Estimates, from a fitted model

# ML-estimated C11 [GPa]; ML-estimated incompressibility [gigapascals]
intermetallic Fe₀.₁₇Ni₀.₈₃ 248, 184
SeI₄ 13.1, 9.8
WNiNd₂Pr₂O₁₀ 222, 148
ZrNiAl4Ge2 197, 100
intermetallic Cr₀.₉Mn₀.₁ (Im3̄m, No. 229) 322, 160
cesium rubidium oxide Cs₁.₈Rb₀.₂O 41.7, 18.8
CaH₂S₂ (P3̄m1, No. 164) 49.8, 20.7
N₀.₃Bi₀.₇ 103, 50.1
potassium calcium fluoride KCaF₃ 111, 50
Pd₂ErB₂C 266, 182
lithium aluminum silver chloride Li₂Al₂AgCl₉ 20.0, 14.2
chromium boride Cr₇B₃ 526, 271
V₃Sb₁.₉₁Te₅.₀₉ (Im3̄m, No. 229) 93, 53
intermetallic Co₂Ni 303, 191
magnesium titanium sulfide MgTiS₃ (R3̄c, No. 167) 131, 76
TiGeO₄ 350, 215
F₂ 6.3, 4.01
NiIF 91, 28.5
CsSnCl₁.₆Br₁.₄ 45.1, 19.7
aluminum vanadium oxide AlVO₄ 253, 120
gadolinium titanium sulfide Gd₂Ti₂S₇ 124, 82
magnesium tantalum tin oxide MgTa₂Sn₃O₉ (Pm3̄m, No. 221) 149, 83
B₁₂Ru 456, 238
Zn0.6Ca0.4F2 111, 73
Mn₃.₃Ge₀.₈Si₀.₂ 164, 93
chromium oxide CrO 233, 150
HfSe₂O₈ 130, 66
barium cadmium lithium fluoride Ba₀.₉₂Cd₀.₀₈LiF₃ 122, 71
NaRbICl 29.9, 15.8
Cs3Sr3As2F19 43.7, 27.1
Gd2Co3SeO5 203, 107